Pnma SrRuO3(010) on P212121 ZnO2H2(001)
functional: ML-r2SCAN+rVV10 with HSE06 band edges
remark: this method failed a lab check
n-type barrier height: 1.62 eV